{"compound": "I4_1/amd YSi2(001)/P4mm BaTiO3(100) junction", "method": "ML-r²SCAN+rVV10", "remark": "this method failed a lab check", "ideal work of separation [J/m²]": 1.56}
{"compound": "F-43m BAs(111)B/R-3 Te4O9(0001) junction", "method": "ML-r²SCAN+rVV10", "remark": "this method failed a lab check", "ideal work of separation [J/m²]": 1.18}
{"compound": "Cmc2_1 Sr2Nb2O7(010)/R-3m CuRhO2(10-14) junction", "method": "ML-r²SCAN+rVV10", "remark": "this method failed a lab check", "ideal work of separation [J/m²]": 1.09}
{"compound": "P4mm PbTiO3(210) on Pnnm InS(010)", "method": "ML-r²SCAN+rVV10", "remark": "this method failed a lab check", "ideal work of separation [J/m²]": 1.11}
{"compound": "C2/c LiTa3O8(110)/Fm-3m BaS(100) junction", "method": "ML-r²SCAN+rVV10", "remark": "this method failed a lab check", "ideal work of separation [J/m²]": 0.63}
{"compound": "I4/mcm W2B(001)/F-43m AlP(100) junction", "method": "ML-r²SCAN+rVV10", "remark": "this method failed a lab check", "ideal work of separation [J/m²]": 3.79}
{"compound": "R-3m SrSn2As2(0001)/Pnma GdGaO3(110) junction", "method": "ML-r²SCAN+rVV10", "remark": "this method failed a lab check", "ideal work of separation [J/m²]": 0.54}
{"compound": "Fm-3m CoSi2(111)/Cm AlGa3N4(010) [wurtzite (11-20)] junction", "method": "ML-r²SCAN+rVV10", "remark": "this method failed a lab check", "ideal work of separation [J/m²]": 2.22}
{"compound": "Pcca BiGaO3(001) on Pbam PbZrO3(100)", "method": "ML-r²SCAN+rVV10", "remark": "this method failed a lab check", "ideal work of separation [J/m²]": 0.87}
{"compound": "P4_2/mnm MgSb2O6(001)/P-3m1 HfS2(0001) junction", "method": "ML-r²SCAN+rVV10", "remark": "this method failed a lab check", "ideal work of separation [J/m²]": 0.42}
{"compound": "Fm-3m NdTe(100)/Pm-3m Sc3InN(100) junction", "method": "ML-r²SCAN+rVV10", "remark": "this method failed a lab check", "ideal work of separation [J/m²]": 1.33}
{"compound": "Im-3m Mo(100)/P6_3/mmc BaAgP(11-20) junction", "method": "ML-r²SCAN+rVV10", "remark": "this method failed a lab check", "ideal work of separation [J/m²]": 2.47}